Estimated by a model fitted to DFT

surrogate HSE06 run on monoclinic HfO2 (P21/c), Hf-on-O substitution adjacent to H at an interstitial site (remark: shallow levels aren't counted) finished: position of the -1/-2 level above the VBM = 5.28 eV
ML-estimated HSE06 run on ceria (CeO2) (Fm-3m), C on O's site next to Ta on Ce's site (remark: shallow levels aren't counted) finished: +1/-1 ionization level above the VBM = 2.57 eV
ML-HSE06 run on Cu2O (Pn-3m), Sn_Cu substitution paired with substitutional W on the Cu sublattice (remark: shallow levels aren't counted) finished: +2/+1 ionization level above the VBM = 0.86 eV
ML-HSE06 run on silicon, Re-on-Si substitution adjacent to interstitial N (remark: shallow levels aren't counted) finished: (+1/0) level measured from the valence band maximum = 0.81 eV
ML-HSE06 run on hexagonal GaN, 1NN complex of one F atom in place of a host N atom with substitutional C on the N site (remark: shallow levels aren't counted) finished: thermodynamic charge transition level (+1/-1) from the valence band = 3.03 eV
ML-estimated HSE06 run on fluorite CaF2, nearest-neighbor pair of an extra, interstitial F atom and substitutional Cl on the F sublattice (remark: shallow levels aren't counted) finished: position of the +1/0 level above the VBM = 2.66 eV
estimated HSE06 run on tungstenite (WS2) (P63/mmc), 1NN complex of a single Ti atom replacing W with the Cl-on-S substitution (remark: shallow levels aren't counted) finished: 0/-1 charge-state transition energy above the VBM = 0.16 eV
ML-estimated HSE06 run on α-quartz SiO2, interstitial H paired with Zn on the Si sublattice at nearest-neighbour distance (remark: shallow levels aren't counted) finished: energy of the 0/-1 transition above the valence band top = 1.54 eV